Ba$_{2}$ZrO$_{4}$(001) (I4/mmm)/Cu$_{2}$HgGeS$_{4}$(001) (I-42m) | ML-r2SCAN+rVV10 with HSE06 band edges | valence-band edge of Ba$_{2}$ZrO$_{4}$ above that of Cu$_{2}$HgGeS$_{4}$ -1.30 eV
KO(111) (Cmce)/AgLaOS(001) (P4/nmm), fit 3 | ML-r2SCAN+rVV10 with HSE06 band edges | valence-band edge of KO above that of AgLaOS -0.18 eV